Formula & Symmetry & Theory & Density [g/cm³] \\
\hline
tetragonal BaTa₂RuSi & I4mm & ML-r²SCAN & 9 \\
tetragonal Nb₂V₃Cr₂N₃ & I4mm & ML-r²SCAN & 7.1 \\
monoclinic La₄V₄Ni₉Ge₇ & C2/m & ML-r²SCAN & 7.5 \\
orthorhombic Sr₂CuTiS₅ & Cmc2₁ & ML-HSE06+D3 & 4.1 \\
trigonal In₃As₄ & P3̄m1 & ML-r²SCAN & 5.7 \\
hexagonal LaIr₃Si₂ & P6₃/mmc & ML-r²SCAN & 13 \\
orthorhombic ordered Cs₀.₅Na₀.₅Se & Pmc2₁ & ML-r²SCAN+rVV10 & 3.9 \\
monoclinic Li₃Ag₂AuGa₄Al₂O₁₂ & C2/m & ML-r²SCAN & 6.5 \\